A fitted model's guesses for materials that may not exist (not simulated directly):

NaH2AsO4·H2O [P2_12_12_1, No. 19], H–As antisite pair, charge: 0
functional: ML-DFT (r2SCAN)
formation energy of a pair of neighbouring anti-site defects: 3.04 eV

In0.1875Ga0.8125As0.25Sb0.75–AlAs0.6875P0.3125 heterointerface, strained to InP (110)
functional: ML-HSE06 with spin–orbit coupling
remark: this method failed a lab check
conduction band lineup (AlAs0.6875P0.3125 measured from In0.1875Ga0.8125As0.25Sb0.75): -0.02 eV